Machine-learning estimates, not calculations

{"formula": "3C-SiC", "sg": "F-43m", "case": "Nb occupying one C site and a single B atom replacing C on neighbouring sites", "xc": "surrogate HSE06", "binding energy, neutral complex from neutral partners [eV]": 2.23}
{"formula": "monoclinic HfO2", "case": "Sn on Hf's site next to interstitial Fe", "xc": "ML-predicted HSE06", "binding energy (positive if they attract) (Sn_Hf(0) + Fe_i(0) → Sn_Hf–Fe_i(0)) [eV]": 0.24}
{"formula": "corundum (Al2O3)", "case": "Te atom occupying an O site beside Be substituting for Al", "xc": "estimated HSE06", "complex binding energy with E_F at the conduction band's bottom [eV]": 0.92}
{"formula": "α-quartz SiO2", "sg": "P3221", "case": "N on O's site next to Y on Si's site", "xc": "ML-predicted HSE06", "binding energy (positive if they attract) (N_O(+1) + Y_Si(0) → N_O–Y_Si(+1)) [eV]": 2.36}